Estimated by a model fitted to DFT

surrogate r2SCAN+rVV10 predicts that Pnma Ni2Ge(100) on P4/mbm Hf3Ge2(100) has a work of interfacial separation of 4.2 J m-2.

surrogate r2SCAN+rVV10 gives FeSn(20-21) grown on Ir(110) a work of interfacial separation of 3.8 J m-2.

surrogate r2SCAN+rVV10 predicts that ScPtSb(110) grown on SnSe(100) [Pnma] has a work of interfacial separation of 1 J m-2.

surrogate r2SCAN+rVV10 gives NaYS2(10-11) grown on RbHoS2(11-20) a work of interfacial separation of 0.7 J m-2.

surrogate r2SCAN+rVV10 predicts that CoGa(110) grown on Cr2AlC(0001) has a work of interfacial separation of 4.6 J m-2.

surrogate r2SCAN+rVV10 predicts that Cu2SnTe3(010) grown on V3Sb(110) has a work of interfacial separation of 3.5 J m-2.

surrogate r2SCAN+rVV10 gives Mo(100) grown on Nb3Sn(111) a work of interfacial separation of 4.7 J m-2.

surrogate r2SCAN+rVV10 gives AuSn(0001) grown on CoSi(100) a work of interfacial separation of 2.4 J m-2.

surrogate r2SCAN+rVV10 predicts that Fm-3m PbTe(100) on P-4m2 CdZnTe2(001) [zincblende (100)] has a work of interfacial separation of 0.5 J m-2.

surrogate r2SCAN+rVV10 predicts that PdAs2(111) grown on cubic CdS(111)A (remark: this method failed a lab check: work of separation) has a work of interfacial separation of 1.2 J m-2.

surrogate r2SCAN+rVV10 predicts that Mo2N(001) grown on RuSe2(100) (remark: this method failed a lab check: work of separation) has a work of interfacial separation of 2.2 J m-2.

surrogate r2SCAN+rVV10 predicts that BeAl2O4(100) grown on cubic C(110) has a work of interfacial separation of 1.5 J m-2.

surrogate r2SCAN+rVV10 gives Nb3Se4(10-10) grown on BaPd(010) a work of interfacial separation of 1 J m-2.

surrogate r2SCAN+rVV10 gives Ta3B2(100) grown on ZrSe3(001) (remark: this method failed a lab check: work of separation) a work of interfacial separation of 2.2 J m-2.

surrogate r2SCAN+rVV10 gives Ti2N(110) grown on YPO4(100) (remark: this method failed a lab check: work of separation) a work of interfacial separation of 1.7 J m-2.

surrogate r2SCAN+rVV10 predicts that SmRh(111) grown on BiI3(0001) (remark: this method failed a lab check: work of separation) has a work of interfacial separation of 1.4 J m-2.